Calculated results with some random noise added

Calculations on Mg on Si's site next to interstitial Li in α-quartz SiO2 with approximate HSE06 (remark: the host may rearrange around Mg_Si–Li_i(+2); the host may rearrange around Mg_Si(+1); a lower state of Mg_Si(+1) may be missing) yield a Fermi-level-dependent binding energy at the valence band's top of -0.22 eV.

With approximate HSE06, we obtain for Sc at a Si site paired with interstitial H in 4H-SiC an energy gain upon Sc_Si(-1) + H_i(-1) → Sc_Si–H_i(-2) of 0.06 eV.